Q: What does ML-r2SCAN give for Y4TiS4 (I-42m)?
A: The average linear thermal expansivity at T = 300 K is 10 ppm/K.

Task: estimate the ML-r²SCAN, quasi-harmonic to first order result for InSbO4 (Cmmm).
Answer: average linear CTE at 300 K (r2SCAN) 4 ppm/K

Q: What does ML-r²SCAN, quasi-harmonic to first order give for Ir2Al9 (P21/c)?
A: The average linear CTE at 300 K (r2SCAN) is 9 ppm/K.

Q: What does ML-r2SCAN give for BaCu3O4 (Cmmm)?
A: The average linear thermal expansivity at T = 300 K is 12 ppm/K.

Task: estimate the ML-r²SCAN, quasi-harmonic to first order result for Ta4SiC2 (P63/mmc).
Answer: average linear CTE at 300 K (r2SCAN) 6 ppm/K

Q: What does ML-r²SCAN+rVV10, quasi-harmonic to first order give for SrB2O3(OH)2 (P21)?
A: The average linear CTE at 300 K (r2SCAN) is 11 ppm/K.

Task: estimate the ML-r²SCAN+rVV10, quasi-harmonic to first order result for Mg2BeCdS4 (I-42m).
Answer: average linear CTE at 300 K (r2SCAN) 5 ppm/K

Q: What does ML-r²SCAN, quasi-harmonic to first order give for Ru3Si2B2 (Cmmm)?
A: The average linear CTE at 300 K (r2SCAN) is 8 ppm/K.

Task: estimate the ML-r2SCAN result for CuZnSe2 (R-3m).
Answer: average linear thermal expansivity at T = 300 K 18 ppm/K

Task: estimate the ML-r²SCAN, quasi-harmonic to first order result for ZrTa2C2 (C2/c).
Answer: average linear CTE at 300 K (r2SCAN) 4 ppm/K

Q: What does ML-r2SCAN give for Sr3Ge6O12N2 (P-3)?
A: The average linear thermal expansivity at T = 300 K is 10 ppm/K.

Q: What does ML-r²SCAN+rVV10, quasi-harmonic to first order give for LiVO3 (R3c)?
A: The average linear CTE at 300 K (r2SCAN) is 17 ppm/K.

Q: What does ML-r²SCAN, quasi-harmonic to first order give for CaCuAgSn2 (Imm2)?
A: The average linear CTE at 300 K (r2SCAN) is 18 ppm/K.

Q: What does ML-r²SCAN, quasi-harmonic to first order give for Ba6Dy2ZnTe5S5 (R3)?
A: The average linear CTE at 300 K (r2SCAN) is 14 ppm/K.

Q: What does ML-r²SCAN, quasi-harmonic to first order give for Y2NiC4 (Ibam)?
A: The average linear CTE at 300 K (r2SCAN) is 8 ppm/K.

Task: estimate the ML-r²SCAN+rVV10, quasi-harmonic to first order result for CaGd3GaMo2S9 (P-1).
Answer: average linear CTE at 300 K (r2SCAN) 10 ppm/K

Task: estimate the ML-r²SCAN, quasi-harmonic to first order result for CaRhSi3 (I4mm).
Answer: average linear CTE at 300 K (r2SCAN) 11 ppm/K

Q: What does ML-r²SCAN+U give for CaNi2WO6 (P63/mmc)?
A: The average linear thermal expansivity at T = 300 K is 8 ppm/K.

Task: estimate the ML-r²SCAN+rVV10, quasi-harmonic to first order result for MgBeSi2P4 (P-3m1).
Answer: average linear CTE at 300 K (r2SCAN) 6 ppm/K

Task: estimate the ML-r2SCAN result for Sr2NdRuO6 (C2/m).
Answer: average linear thermal expansivity at T = 300 K 7 ppm/K

Q: What does ML-r²SCAN, quasi-harmonic to first order give for Ni7As (Fm-3m)?
A: The average linear CTE at 300 K (r2SCAN) is 13 ppm/K.

Q: What does ML-r²SCAN, quasi-harmonic to first order give for CeMg2Re2Ir (P2)?
A: The average linear CTE at 300 K (r2SCAN) is 8 ppm/K.

Task: estimate the ML-r2SCAN result for Ni3In (P63/mmc).
Answer: average linear thermal expansivity at T = 300 K 13 ppm/K

Q: What does ML-r2SCAN give for MnAl2FeW (P4222)?
A: The average linear thermal expansivity at T = 300 K is 10 ppm/K.

Task: estimate the ML-r²SCAN, quasi-harmonic to first order result for Nb12Ni3PAu2 (I422).
Answer: average linear CTE at 300 K (r2SCAN) 7 ppm/K

Task: estimate the ML-r2SCAN result for Mg4Pb2Se3S3 (P-1).
Answer: average linear thermal expansivity at T = 300 K 16 ppm/K

Task: estimate the ML-r2SCAN result for TaZn2In4O10 (R32).
Answer: average linear thermal expansivity at T = 300 K 8 ppm/K

Task: estimate the ML-r²SCAN, quasi-harmonic to first order result for V5Ge3 (I4/mcm).
Answer: average linear CTE at 300 K (r2SCAN) 11 ppm/K

Q: What does ML-r²SCAN, quasi-harmonic to first order give for Zr4SiC2Sb (P-6m2)?
A: The average linear CTE at 300 K (r2SCAN) is 8 ppm/K.

Task: estimate the ML-r²SCAN+U result for In2CoMnO6 (P21/c).
Answer: average linear thermal expansivity at T = 300 K 8 ppm/K

Q: What does ML-r2SCAN give for Ta2TlInO8 (P3m1)?
A: The average linear thermal expansivity at T = 300 K is 5 ppm/K.

Task: estimate the ML-r²SCAN, quasi-harmonic to first order result for TbPd2In (P63/mmc).
Answer: average linear CTE at 300 K (r2SCAN) 13 ppm/K